Estimates for ideal, clean interfaces

With ML-r2SCAN+rVV10, we obtain for F-43m CdSe(110) on I4/mcm Ba3SiO5(112) an interfacial work of separation of 0.68 J m-2.
With ML-r2SCAN+rVV10, we obtain for CuAl2 (110) [I4/mcm] on a HfRu (110) [Pm-3m] substrate an interfacial work of separation of 3.36 J m-2.
With ML-r2SCAN+rVV10, we obtain for P63/mmc Zr2InN(0001) on P4/mmm NbIr(101) an interfacial work of separation of 4.61 J m-2.
With ML-r2SCAN+rVV10, we obtain for TiAl (110) [P4/mmm] on an Y3Ge4 (001) [Cmcm] substrate an interfacial work of separation of 2.09 J m-2.
Calculations on NbIr (100) [P4/mmm] on a BaSnO3 (100) [Pm-3m] substrate with ML-r2SCAN+rVV10 (remark: this method failed a lab check: work of separation) yield an interfacial work of separation of 3.05 J m-2.
Calculations on Ag (111) [Fm-3m] on a Ba3MgNb2O9 (0001) [P-3m1] substrate with ML-r2SCAN+rVV10 (remark: this method failed a lab check: work of separation) yield an interfacial work of separation of 0.9 J m-2.
With ML-r2SCAN+rVV10, we obtain for CuAu (101) [P4/mmm] on a LiNbO3 (11-20) [R3c] substrate (remark: this method failed a lab check: work of separation) an interfacial work of separation of 1.18 J m-2.
With ML-r2SCAN+rVV10, we obtain for Nd (0001) [P63/mmc] on a Ta2Si (101) [I4/mcm] substrate an interfacial work of separation of 2.95 J m-2.
With ML-r2SCAN+rVV10, we obtain for P-6m2 MoC(10-10) on Pm-3m ScPd3(111) an interfacial work of separation of 3.86 J m-2.
With ML-r2SCAN+rVV10, we obtain for In (101) bonded to ReO3 (110) (remark: this method has passed no lab check, and failed one on pairs that react) an interfacial work of separation of 0.83 J m-2.
Calculations on LaZn (110) [Pm-3m] on an YPt2 (110) [Fd-3m] substrate with ML-r2SCAN+rVV10 yield an interfacial work of separation of 3 J m-2.
Calculations on Fm-3m Co(100) on P63/mmc Hf(10-11) with ML-r2SCAN+rVV10 yield an interfacial work of separation of 4.78 J m-2.
With ML-r2SCAN+rVV10, we obtain for Cu3TaTe4 (100) [P-43m] on a SiSe2 (110) [Ibam] substrate an interfacial work of separation of 0.34 J m-2.
With ML-r2SCAN+rVV10, we obtain for K (110) [Im-3m] on a NbPd3 (112) [I4/mmm] substrate an interfacial work of separation of 1.26 J m-2.
Calculations on Bi2GeTe4 (0001) [R-3m] on a PtF4 (100) [Fdd2] substrate with ML-r2SCAN+rVV10 yield an interfacial work of separation of 0.77 J m-2.
With ML-r2SCAN+rVV10, we obtain for Au (111) bonded to OsB2 (210) (remark: this method has passed no lab check, and failed one on pairs that react) an interfacial work of separation of 2.36 J m-2.
With ML-r2SCAN+rVV10, we obtain for YIr2 (100) [Fd-3m] on a Zr2Si (101) [I4/mcm] substrate an interfacial work of separation of 4.46 J m-2.
With ML-r2SCAN+rVV10, we obtain for Ag (001) bonded to Sn-terminated Zr2SnC (0001) (remark: this method has passed no lab check, and failed one on pairs that react) an interfacial work of separation of 2.01 J m-2.
Calculations on Bi (01-12) [R-3m] on an Ac (111) [Fm-3m] substrate with ML-r2SCAN+rVV10 yield an interfacial work of separation of 1.83 J m-2.
With ML-r2SCAN+rVV10, we obtain for ScAl3 (100) [Pm-3m] on a Cu2GeSe3 (010) [Cc] substrate (remark: this method failed a lab check: work of separation) an interfacial work of separation of 1.54 J m-2.
Calculations on PdAs2 (110) [Pa-3] on a CdSe (110) [F-43m] substrate with ML-r2SCAN+rVV10 (remark: this method failed a lab check: work of separation) yield an interfacial work of separation of 0.92 J m-2.
With ML-r2SCAN+rVV10, we obtain for Mg (10-10) [P63/mmc] on a HfO2 (111) [P21/c] substrate (remark: this method failed a lab check: work of separation) an interfacial work of separation of 0.82 J m-2.
Calculations on ZrGe (001) [Pnma] on a Cr2O3 (01-12) [R-3c] substrate with ML-r2SCAN+rVV10 (remark: this method failed a lab check: work of separation) yield an interfacial work of separation of 1.59 J m-2.
Calculations on Sr (111) bonded to 4H-structured SiC (11−20) with ML-r2SCAN+rVV10 (remark: this method failed its lab check) yield an interfacial work of separation of 2.12 J m-2.
Calculations on PtCoO2 (01-12) [R-3m] on an AgLaOS (102) [P4/nmm] substrate with ML-r2SCAN+rVV10 (remark: this method failed a lab check: work of separation) yield an interfacial work of separation of 1.18 J m-2.
Calculations on R-3m Ti5Al2C3(0001) on I4122 CdAs2(100) with ML-r2SCAN+rVV10 (remark: this method failed a lab check: work of separation) yield an interfacial work of separation of 3.21 J m-2.
Calculations on LaNi2 (111) [Fd-3m] on a ZrTe2 (0001) [P-3m1] substrate with ML-r2SCAN+rVV10 yield an interfacial work of separation of 1.44 J m-2.
Calculations on Im-3m Li(110) on P63/mmc ZrNi3(0001) with ML-r2SCAN+rVV10 yield an interfacial work of separation of 2.19 J m-2.
Calculations on I41md NbAs(001) on Pm-3m LaPd3(111) with ML-r2SCAN+rVV10 yield an interfacial work of separation of 2.85 J m-2.
Calculations on SrCu2O2 (100) [I41/amd] on a PdF4 (010) [Fdd2] substrate with ML-r2SCAN+rVV10 yield an interfacial work of separation of 3.4 J m-2.
Calculations on I4/mmm VNi3(001) on Pm-3m Cu3Au(100) with ML-r2SCAN+rVV10 yield an interfacial work of separation of 4.24 J m-2.
With ML-r2SCAN+rVV10, we obtain for Mo2N (100) [I41/amd] on a TmMg (110) [Pm-3m] substrate an interfacial work of separation of 3.04 J m-2.